Estimates, from a fitted model

For each compound: ML-estimated band gap [electronvolts]; ML-estimated melting point T_m [K]; ML-estimated formation enthalpy [eV/at.]; ML-estimated high-frequency dielectric constant
Gd0.35Sc1.65Se3: 1.1 1717 -1.91 8.8
Sn₂SbS₁.₅₅Se₀.₄₅I₃ (#63): 1.5 684 -0.39 8.8
Cs₀.₀₅K₀.₉₅NdS₂: 3.6 1819 -2.12 4.58
Tl2ZnSiTe4: 1.0 969 -0.34 10.9
Sn₀.₁₈SePb₀.₈₂: 0.05 1258 -0.48 25.5
Ge₀.₄O₀.₆: 3.7 996 -1.78 3.98
LiCdSb: 0.62 966 -0.44 12.5
Ni₀.₈₅Sn₀.₁₅O: 3.2 1716 -1.28 5.2
Fe₂H₃KO₁₀W₂: 2.1 1009 -1.79 3.60
La0.4Y1.6Ga0.33SbSe5: 1.1 1379 -1.42 9.8
Mn₀.₁₆TePb₀.₈₄: 0.45 1075 -0.37 21.6
ScI₀.₂₄Cl₂.₇₆O₉ (#173): 6.0 567 -0.71 2.84
AgRhSn₀.₉₂Ge₀.₀₈S₄ (#74): 1.2 1204 -0.50 9.8
V₁.₉₈Co₀.₀₂O₅ (#59): 2.1 965 -2.31 5.1
ordered AlSi₀.₅Sn₀.₅S₃: 2.6 1105 -0.99 5.8
Rb0.4Cs1.6As2PdSe6: 1.3 749 -0.59 6.4